{"compound": "La3Ga2Pd4", "space_group": "C2/m", "method": "ML-DFT (r2SCAN)", "interband ε2 (0.5 eV)": 82}
{"compound": "GaCu3NiAgSe6", "space_group": "I-42m", "method": "ML-DFT (r2SCAN)", "interband ε2 (0.5 eV)": 55}
{"compound": "GaIn6Ba", "space_group": "P4/mmm, #123", "method": "ML-DFT (r2SCAN)", "interband ε2 (0.5 eV)": 66}
{"compound": "Rh4Pt2Ni5Ta", "space_group": "F-43m, #216", "method": "ML-DFT (r2SCAN)", "interband ε2 (0.5 eV)": 142}